crystal & space group & case & theory & remark & result \\
\hline
amorphous Ta40La23Hf20Y17 oxide & - & - & ML-r2SCAN+rVV10 & a learned potential made the glass & formation energy -3.5 eV/atom \\
Ca$_{2}$Pd$_{2}$Sb & No. 15 & - & ML-r2SCAN & - & plasma frequency 2.7 eV \\
Ba4SnAs4 & P42/nmc & Sn vacancy, in the growth that favours it most & ML-r2SCAN with HSE06 band edges & further charges may be stable & formation energy with Fermi level in mid gap 1.2 eV \\
cadmium metatitanate & No. 148 & neutral vacancy on the oxygen sublattice, O-rich & ML-r2SCAN & - & formation energy 4.6 eV \\